About these data: all values are estimated by a machine-learned model of the named method and are neither calculated nor measured. Some random noise has been added.

In the ML-estimated DFT-r2SCAN description of interstitial molybdenum at the plane of contact between a-TiZrO₄ and Ge(100) (remark: an idealized interface; a learned potential made the glass), the segregation energy (best interface site versus semiconductor bulk, negative values favour pile-up) is -1.7 eV.
With the ML-estimated DFT-r2SCAN functional, the segregation energy per dopant atom for carbon on the Ge sublattice at an interface site in the ZrSi₂/Ge(111) stack (remark: an idealized interface) works out to -1.3 eV.
If you need the segregation energy (minimum dopant energy over interface sites minus its energy within the semiconductor) for phosphorus at a site normally held by Si at the Ni₃B/SiGe(110) interface (remark: an idealized interface), ML-estimated DFT-r2SCAN gives about -0.8 eV.
What does ML-estimated DFT-r2SCAN give for the energy of segregation (dopant at the optimal interface site minus dopant in the semiconductor) of the sulfur-on-Ge substitution at the interface of Pd₂Ge (Fe2P type) on Ge(111) (remark: an idealized interface)? -2.2 eV.
Evaluating the interface segregation energy (lowest-energy interface site minus semiconductor bulk site) for a substitutional germanium atom at the interface of Si(111) with an overlayer of PdGe (remark: an idealized interface) with ML-estimated DFT-r2SCAN gives -0.3 eV.
At the ML-estimated DFT-r2SCAN level, the interface segregation energy for Ti on Si(100) with an interstitial fluorine atom at the interface (remark: an idealized interface) is -2.12 eV.
With ML-estimated DFT-r2SCAN, the segregation energy per atom (most stable interface position minus a position inside the semiconductor) for a single indium atom replacing Si located at the Si(111)/Mo (bcc) boundary (remark: an idealized interface) is -1.3 eV.
If you need the bulk-to-interface segregation energy for a single selenium atom replacing Si at the interface between Sc₅Si₃ and Si(111) (remark: an idealized interface), ML-estimated DFT-r2SCAN gives -3.28 eV.
Result for one zirconium atom in an interstitial position where Ta₂B (relaxed from COD 1511330) meets Si(111) (remark: an idealized interface), ML-estimated DFT-r2SCAN level, interface segregation energy (referenced to the dopant inside the semiconductor, negative if the best interface site attracts it): -3.1 eV.
For an interstitial copper atom at the interface between Mo and Ge(100) (remark: an idealized interface), the segregation energy per dopant atom expected from ML-estimated DFT-r2SCAN is about -1.1 eV.
At the ML-estimated DFT-r2SCAN level, the segregation energy (best interface site versus semiconductor bulk, negative values favour pile-up) for beryllium on a host lattice site at the junction of ZrNi₂Ga and SiGe(100) (remark: an idealized interface) is -1.4 eV.
The ML-estimated DFT-r2SCAN prediction for the segregation energy (negative when the best interface site is more stable than a site inside the semiconductor) of a single platinum interstitial at the junction of PdGa and Si(111) (remark: an idealized interface) is -1.4 eV.
For a substitutional antimony atom at the boundary between Ge(111) and a film of VSi₂ (remark: an idealized interface), the ML-estimated DFT-r2SCAN segregation energy per atom (most stable interface position minus a position inside the semiconductor) is -1.0 eV.
As for the a-Lu₀.₈Ti₀.₂O₁.₆/Si(100) heterointerface hosting the Ti_i defect (remark: an idealized interface; a learned potential made the glass), the segregation energy (minimum dopant energy over interface sites minus its energy within the semiconductor) with ML-estimated DFT-r2SCAN comes out at about -1.00 eV.
For the dopant segregation energy (positive if the dopant prefers the semiconductor interior to every interface site) of the hafnium interstitial at an interface site in the NbB₂/Si(110) stack (remark: an idealized interface), ML-estimated DFT-r2SCAN yields -2.5 eV.
For a single sulfur atom replacing Si at the buried interface of CaSi-covered Si(110) (remark: an idealized interface), the ML-estimated DFT-r2SCAN interface segregation energy is -2.48 eV.
